Neural-network predictions:

| formula | functional | CBM effective mass [mₑ] |
|---|---|---|
| meridianiite-type MgCrO4·11H2O | ML-r2SCAN+rVV10 | 28 |